Machine-learning estimates, not calculations

When I4/mcm CuAl2(101) on Pmmn Cu3Sn(001) is calculated with surrogate r2SCAN+rVV10, the work per unit area to separate the interface into two free surfaces is 2.1 J m-2.